Estimates for ideal, clean interfaces

Task: estimate the ML-r2SCAN+rVV10 result for the Sr(001)–WB(110) (α-MoB type) interface (remark: this method has passed no lab check, and failed one on pairs that react).
Answer: work of separation 1.9 J/m^2

Q: What does ML-r2SCAN+rVV10 give for P-3m1 Ge2As2Te5(0001) on P63mc CdS(10-10)?
A: The work of separation is 0.3 J/m^2.

Task: estimate the ML-r2SCAN+rVV10 result for a P6_3/mmc Ru(0001)/P-3m1 SrMg2Sb2(10-11) stack (remark: this method failed a lab check: work of separation).
Answer: work of separation 1.8 J/m^2

Q: What does ML-r2SCAN+rVV10 give for a P-6m2 WN(0001)/P4/mbm Hf3Ge2(100) stack?
A: The work of separation is 4.6 J/m^2.

Q: What does ML-r2SCAN+rVV10 give for an Im-3m Ta(100)/P6/mmm SrAg5(10-10) stack?
A: The work of separation is 2.9 J/m^2.

Task: estimate the ML-r2SCAN+rVV10 result for Re(0001) on ZrN(001) (rock salt structure) (remark: this method has passed no lab check, and failed one on pairs that react).
Answer: work of separation 3.1 J/m^2

Q: What does ML-r2SCAN+rVV10 give for Tl(0001) on HfO2(−111) (baddeleyite structure) (remark: this method failed a lab check: a work of adhesion's change between two substrates)?
A: The work of separation is 0.5 J/m^2.

Task: estimate the ML-r2SCAN+rVV10 result for the Os(0001)–SiC(11−20) (4H structure) interface (remark: this method failed its lab check).
Answer: work of separation 4.2 J/m^2

Task: estimate the ML-r2SCAN+rVV10 result for a Fm-3m Rb2S(111)/R-3m CsICl2(01-12) stack.
Answer: work of separation 0.2 J/m^2

Task: estimate the ML-r2SCAN+rVV10 result for a Fm-3m TaN(100)/P6_3/mmc C(0001) stack.
Answer: work of separation 0.5 J/m^2

Task: estimate the ML-r2SCAN+rVV10 result for a F-43m InSb(110)/Pm-3m Ca3SnO(110) stack.
Answer: work of separation 1.3 J/m^2

Task: estimate the ML-r2SCAN+rVV10 result for Y(0001) on SnO(001) (litharge structure) (remark: this method failed a lab check: a work of adhesion's change between two substrates).
Answer: work of separation 1.1 J/m^2

Q: What does ML-r2SCAN+rVV10 give for an Imma Zn2SnO4(100) [spinel (110)]/F-43m HfPdSn(110) stack?
A: The work of separation is 2.6 J/m^2.

Q: What does ML-r2SCAN+rVV10 give for a Fm-3m LaSe(100)/Pm-3m ZrRh3(100) stack?
A: The work of separation is 2.8 J/m^2.

Task: estimate the ML-r2SCAN+rVV10 result for a Fm-3m NaI(110)/Fddd RuAl2(111) stack.
Answer: work of separation 0.5 J/m^2

Q: What does ML-r2SCAN+rVV10 give for Pnma TlAgTe(100) on R-3 ZnPtF6(01-12)?
A: The work of separation is 0.6 J/m^2.

Q: What does ML-r2SCAN+rVV10 give for Li(110) on Ta2C(01−12) (anti-CdI2 structure) (remark: this method has passed no lab check, and failed one on pairs that react)?
A: The work of separation is 2.3 J/m^2.

Q: What does ML-r2SCAN+rVV10 give for a P2_1/m Pt6Si5(001)/P6_3mc AlN(0001)B stack (remark: this method failed a lab check: work of separation)?
A: The work of separation is 2.5 J/m^2.

Task: estimate the ML-r2SCAN+rVV10 result for a Pnma GeS(100)/Immm CsS(011) stack.
Answer: work of separation 0.3 J/m^2

Q: What does ML-r2SCAN+rVV10 give for a Fm-3m LaS(100)/F-43m ZnS(110) stack (remark: this method failed a lab check: work of separation)?
A: The work of separation is 0.8 J/m^2.

Task: estimate the ML-r2SCAN+rVV10 result for a P2_1/m HfSe3(001)/I4_1/a BaWO4(101) stack.
Answer: work of separation 0.3 J/m^2

Q: What does ML-r2SCAN+rVV10 give for a Pnma FeB(210)/P4/nmm LaOF(001) stack (remark: this method failed a lab check: work of separation)?
A: The work of separation is 1 J/m^2.

Q: What does ML-r2SCAN+rVV10 give for a Pm-3m Ni3Ge(100)/P4_2/nmc ZrO2(101) stack (remark: this method failed a lab check: work of separation)?
A: The work of separation is 1.9 J/m^2.

Q: What does ML-r2SCAN+rVV10 give for an I4/m Hf5Te4(110)/Fm-3m Ag(111) stack?
A: The work of separation is 1.3 J/m^2.

Q: What does ML-r2SCAN+rVV10 give for P63/mmc Tc(10-11) on Cmcm ZrSi2(010)?
A: The work of separation is 5.4 J/m^2.

Task: estimate the ML-r2SCAN+rVV10 result for P63/mmc AuSn(0001) on P-3m1 Ba5Ta4O15(0001) (remark: this method failed a lab check: work of separation).
Answer: work of separation 0.6 J/m^2

Task: estimate the ML-r2SCAN+rVV10 result for a P6_3/mmc BN(0001)/P6_3/mmc LaSeF(0001) stack.
Answer: work of separation 0.3 J/m^2

Q: What does ML-r2SCAN+rVV10 give for Fm-3m Pb(111) on I41/a SrAu2O4(112) (remark: this method failed a lab check: work of separation)?
A: The work of separation is 2.1 J/m^2.

Task: estimate the ML-r2SCAN+rVV10 result for a Fm-3m TaC(100)/P6_3mc PbI2(0001) stack (remark: this method failed a lab check: work of separation).
Answer: work of separation 0.4 J/m^2

Q: What does ML-r2SCAN+rVV10 give for a Fm-3m VN(100)/Pca2_1 PtGeSe(010) stack (remark: this method failed a lab check: work of separation)?
A: The work of separation is 1.3 J/m^2.

Task: estimate the ML-r2SCAN+rVV10 result for a Fm-3m CrN(100)/Cmcm Sr3Sn2O7(100) stack.
Answer: work of separation 1.2 J/m^2

Task: estimate the ML-r2SCAN+rVV10 result for P-6m2 WC(10-11) on P63mc CdSe(0001)A (remark: this method failed a lab check: work of separation).
Answer: work of separation 2.1 J/m^2